ML-DFT (r2SCAN) predicts that a dilute Mn impurity in A15 wolfram has a heat of solution from its element of 0.48 eV.